Properties predicted by machine learning for known or invented materials (not first-principles results):

With ML-r2SCAN, we obtain for the HfGa2–β-Ga2O3 (010) interface an interfacial energy σ of 0.25 J m⁻².
Calculations on bilayer SnTe2 with ML-r²SCAN+rVV10 (remark: this method failed a lab check) yield an interlayer separation energy of 0.323 J m⁻².
With ML-r2SCAN, we obtain for cubic CrV (space group Fd-3m) an electrical resistivity at 300 K of 12.5 μΩ-cm.
Calculations on Y2TiO5(O2) (space group P21) with ML-r²SCAN+rVV10 yield a ΔH_f of -2.93 eV atom⁻¹.
With ML-r²SCAN+rVV10, we obtain for monoclinic Cs2Gd6N2Te7 (space group C2/m) an elastic shear modulus of 19.2 GPa.
With ML-r²SCAN with HSE06 band edges, we obtain for Rh2P on Ga2AsP(110) (remark: this method failed a lab check) a φ_Bn of 1.00 eV.
Calculations on trigonal Rb2Li2Ag3Ge2F15 (space group P-3m1) with ML-r²SCAN+rVV10 yield an elastic shear modulus of 14.9 GPa.
With ML-r²SCAN+rVV10, we obtain for TlInSnCl6 (space group P312) (remark: without LO-TO splitting) a highest optical phonon frequency at Γ of 269 cm⁻¹.